Estimated by a model fitted to DFT

monoclinic HfO2, N_i-N_i pair; ML-estimated HSE06; energy lowering upon pairing, N_i(-3) + N_i(-3) → N_i–N_i(-6) -1.05 eV
BN (F-43m), interstitial Pt in the +2 charge state, zinc-blende; ML-r2SCAN; energy barrier for diffusion (excluding formation) 2.05 eV
beta-Si3N4 (P63/m), Mn at an interstitial site in the first coordination shell of Sb on the Si sublattice; estimated HSE06 (remark: shallow levels aren't counted); +2/+1 transition level relative to the CBM (downward) 3.67 eV
zinc-blende InP, K_i with charge +1; estimated r2SCAN; migration barrier 1.16 eV
α-Al2O3, I on the O sublattice immediately neighbouring a single Sn atom replacing Al; estimated HSE06; binding energy of the 0 complex 1.16 eV
zinc-blende CdTe, interstitial Pd atoms carrying total charge +2; ML-predicted r2SCAN; migration barrier 0.68 eV
α-quartz GeO2 (P3121), one H atom in an interstitial position paired with the Ti_Ge substitutional defect at nearest-neighbour distance; surrogate HSE06; binding energy for Ti_Ge(0) + H_i(-1) → Ti_Ge–H_i(-1) 0.59 eV
Y3Al5O12, mobile interstitial Ta in charge state +3, garnet; estimated r2SCAN; long-range migration barrier 1.43 eV
InGaAs2 (P-4m2), interstitial Ru atoms in the +3 charge state, ordered zinc-blende; ML-r2SCAN; diffusion barrier 1.06 eV
C-type Y2O3, Se substituting for O as a nearest neighbour of one Zr atom in place of a host Y atom; ML-estimated HSE06 (remark: shallow levels aren't counted); transition level above valence band (+3/+1) 1.09 eV
SiGe, ordered as zinc blende (the real alloy is random), F interstitial with Ni occupying one Si site as its nearest neighbour; surrogate HSE06; binding energy of the pair in charge state -2 0.1 eV
4H-SiC, Ru on C's site next to interstitial C; ML-HSE06; neutral-state association energy 3.23 eV
wurtzite BeO, interstitial S atoms, q = 0; ML-estimated HSE06; migration barrier 1.57 eV
cuprite Cu2O, Fe on interstitial sites in charge state +3; surrogate HSE06; kinetic barrier to long-range diffusion 0.57 eV
monoclinic ZrO2 (P21/c), substitutional In on the Zr site next to a single W atom replacing Zr; ML-estimated HSE06 (remark: shallow levels aren't counted); ε(+1/0) above the valence band maximum 3.17 eV
HfSiO4 (I41/amd), iodine migration by the interstitial mechanism, zircon-type, charge +1; estimated r2SCAN; migration barrier 0.36 eV
wurtzite GaN, complex of substitutional arsenic on the nitrogen sublattice and a nickel atom occupying a gallium site; ML-predicted HSE06 (remark: shallow levels aren't counted); ε(0/-1) − E_V 1.53 eV
HfZrO4 (Pc), Li on the Zr sublattice with one H atom in an interstitial position as its nearest neighbour, an ordered alloy; ML-predicted HSE06; binding energy associated with Li_Zr(-3) + H_i(-1) → Li_Zr–H_i(-4) 0.02 eV
GaP, +2 state of S on interstitial sites, zinc-blende; ML-r2SCAN; migration barrier 1.4 eV
diamond, substitutional gallium on the carbon sublattice paired with nitrogen at a carbon site; ML-HSE06 (remark: shallow levels aren't counted); -1/-2 charge-state transition energy above the VBM 5.23 eV
GaAs (F-43m), interstitial Mn atom in the +3 charge state, zinc-blende; estimated r2SCAN; migration barrier 0.96 eV
zinc-blende ZnSe, complex of a K_Zn substitution and interstitial O; ML-estimated HSE06; defect-pair binding energy for K_Zn(-1) + O_i(0) → K_Zn–O_i(-1) 0.3 eV
β-Ga2O3, Ca on Ga's site next to Na on Ga's site; ML-estimated HSE06 (remark: shallow levels aren't counted); transition level above valence band (+1/0) 0.66 eV
InGaZnO4 (P2/m), W on Zn's site next to interstitial Cr, an ordered alloy; surrogate HSE06; binding energy for all-neutral constituents 0.8 eV
wurtzite AlN, Fe substituting for Al with substitutional Mn on the Al site as its nearest neighbour; ML-estimated HSE06; binding energy associated with Fe_Al(0) + Mn_Al(+1) → Fe_Al–Mn_Al(+1) 0.22 eV
SrTiO3 (I4/mcm), N interstitial [-3], tetragonal; surrogate r2SCAN; kinetic barrier to long-range diffusion 1.62 eV
wurtzite ZnO, Zn monovacancy directly beside substitutional Cd on the Zn site; ML-predicted HSE06 (remark: shallow levels aren't counted); ε(-1/-2) − E_V 1.41 eV
periclase (MgO), F on the O sublattice and the Ni interstitial side by side; surrogate HSE06; binding energy of the pair in charge state -1 0.74 eV
α-quartz SiO2 (P3221), Ga_Si-Lu_Si complex; ML-estimated HSE06; binding energy in the neutral charge state 1.05 eV
diamond cubic Si (Fd-3m), Au_Si-Cu_i pair; surrogate HSE06; E_B (neutral) 1.22 eV
zinc-blende GaSb (F-43m), Cu on Ga's site next to interstitial Ni; ML-estimated HSE06; complex binding energy for total charge 0 0.41 eV
fluorite CaF2, Be_i in the +2 charge state; ML-estimated r2SCAN; energy barrier for diffusion (excluding formation) 0.97 eV